Surrogate-model predictions

| Compound | Functional | Remark | Work of separation [J/m^2] |
|---|---|---|---|
| I4/m Ta4N5(100) on P63/mmc Ru(0001) | ML-estimated r²SCAN+rVV10 | - | 3.35 |
| Ce(001) coating on orthorhombic perovskite-type LaGaO₃(010) | ML-estimated r²SCAN+rVV10 | this method failed a lab check: a work of adhesion's change between two substrates | 3.75 |
| film of Pt₂Si₃(101̄0) (P6₃/mmc) on ZrTe(101̄0) (P6̄m2) | ML-estimated r²SCAN+rVV10 | - | 0.78 |
| AgMg(110) coating on Sn-terminated 211 MAX-type Ti₂SnC(0001) | ML-estimated r²SCAN+rVV10 | this method has passed no lab check, and failed one on pairs that react | 1.77 |
| Li(110) coating on ζ-Fe2N-type Mo₂C(101) | ML-estimated r²SCAN+rVV10 | this method has passed no lab check, and failed one on pairs that react | 2.46 |
| film of AgAlSe₂(110) (I4̄2d) on ThCl₄(101) (I4₁/amd) | ML-estimated r²SCAN+rVV10 | - | 0.45 |
| film of ZnF₂(101) (P4₂/mnm) on RuAs₂(010) (Pnnm) | ML-estimated r²SCAN+rVV10 | - | 0.42 |
| film of NdGa₂(101̄2) (P6/mmm) on Pb(111) (Fm3̄m) | ML-estimated r²SCAN+rVV10 | - | 1.5 |
| Fm-3m CoSi2(111) on Cmcm SrSn(001) | ML-estimated r²SCAN+rVV10 | - | 1.6 |
| film of HfS₂(0001) (P3̄m1) on Li₂CeP₂(101̄1) (P3̄m1) | ML-estimated r²SCAN+rVV10 | - | 0.37 |
| film of PrCd(111) (Pm3̄m) on SrTe(100) (Fm3̄m) | ML-estimated r²SCAN+rVV10 | this method failed a lab check: work of separation | 0.77 |
| film of Pr₂O₃(0001) (P3̄m1) on MgTi₂O₅(001) (Cmcm) | ML-estimated r²SCAN+rVV10 | - | 1.52 |
| film of BaNb₇O₉(001) (P4/mmm) on CoGa(110) (Pm3̄m) | ML-estimated r²SCAN+rVV10 | - | 1.5 |
| film of Rh(111) (Fm3̄m) on LaNi₂(111) (Fd3̄m) | ML-estimated r²SCAN+rVV10 | - | 3.76 |
| Pm-3n Mo3Si(110) on F-43m BN(110) | ML-estimated r²SCAN+rVV10 | this method failed a lab check: work of separation | 2.44 |
| film of SnNb₂O₆(100) (C2/c) on SiO₂(101̄0) (P3₂21) | ML-estimated r²SCAN+rVV10 | - | 2.03 |
| film of TbMg(110) (Pm3̄m) on IrO₂(101) (P4₂/mnm) | ML-estimated r²SCAN+rVV10 | - | 5.32 |
| film of Pd₃Sn(111) (Pm3̄m) on TmIn₃(111) (Pm3̄m) | ML-estimated r²SCAN+rVV10 | - | 2.43 |
| film of MgGeO₃(110) (C2/c) on LiF(100) (Fm3̄m) | ML-estimated r²SCAN+rVV10 | - | 0.53 |
| film of YB₁₂(100) (Fm3̄m) on MgIn₂S₄(100) (Fd3̄m) | ML-estimated r²SCAN+rVV10 | this method failed a lab check: work of separation | 1.26 |
| film of InF₃(0001) (R3̄c) on ZnTiO₃(0001) (R3̄) | ML-estimated r²SCAN+rVV10 | - | 1.2 |
| film of Ag(110) (Fm3̄m) on TaN(100) (Fm3̄m) | ML-estimated r²SCAN+rVV10 | - | 1.49 |
| film of Ta₃Al₂C(100) (P4₁32) on Y₂Ge₂O₇(001) (P4₃2₁2) | ML-estimated r²SCAN+rVV10 | this method failed a lab check: work of separation | 2.37 |
| Fm-3m Cu(111) on Cmcm BaPdS2(010) | ML-estimated r²SCAN+rVV10 | this method failed a lab check: work of separation | 1.08 |
| film of SrPd₅(0001) (P6/mmm) on Ni(111) (Fm3̄m) | ML-estimated r²SCAN+rVV10 | - | 3.44 |
| I4/mmm Y2BiO2(101) on Fm-3m Rh(110) | ML-estimated r²SCAN+rVV10 | - | 2.48 |
| I4/mmm WSi2(001) on P63/mmc RhTe(10-10) | ML-estimated r²SCAN+rVV10 | - | 1.81 |
| Fm-3m TaN(100) on Fm-3m CaS(100) | ML-estimated r²SCAN+rVV10 | this method failed a lab check: work of separation | 0.83 |
| film of Ba₂NF(101̄4) (R3̄m) on PbBrF(001) (P4/nmm) | ML-estimated r²SCAN+rVV10 | - | 0.43 |
| film of Sm(0001) (P6₃/mmc) on ScPt(110) (Pm3̄m) | ML-estimated r²SCAN+rVV10 | - | 2.51 |
| film of RuO₂(100) (P4₂/mnm) on Pd₁₆S₇(110) (I4̄3m) | ML-estimated r²SCAN+rVV10 | - | 1.81 |
| film of MnPt(101) (P4/mmm) on Ir₂P(110) (Fm3̄m) | ML-estimated r²SCAN+rVV10 | - | 3.62 |